TaY4N5 (No. 12); ML-r2SCAN meta-GGA; orientation-averaged linear expansion coefficient α(300 K) 8.0 ppm/K
TiN(001) on SrMoO4(112) (scheelite structure); ML-r²SCAN+rVV10 with HSE06 band edges; φ_Bn 0.49 eV
a-Al0.64Ta0.23Mg0.13Ox; an ML model of a learned potential; density 4.54 g/cm^3
a-Se0.6S0.21Ge0.12Si0.07; ML-HSE06 hybrid DFT (remark: a learned potential made the glass); estimated E_g excluding tail states 2.58 eV
Sn2HgMgAs4 (No. 82), point defect N_i, at the allowed chemical potentials that minimize its formation energy; ML-r²SCAN+rVV10 with HSE06 band edges (remark: further charges may be stable); formation energy ΔE_f with the Fermi level at the center of the bandgap 3.53 eV
LiRb2SbSe4(121) (No. 82); ML-r2SCAN meta-GGA; IP 5.13 eV
In0.5Al0.5As0.75Sb0.25/AlSb on InP(001); ML-HSE06 + spin-orbit coupling (remark: this method failed a lab check); band offset VBM(In0.5Al0.5As0.75Sb0.25) − VBM(AlSb) -0.37 eV
ScHf2B6 (P6/mmm); ML-DFT (PBEsol); electrical resistivity at 300 K 6.4 micro-ohm cm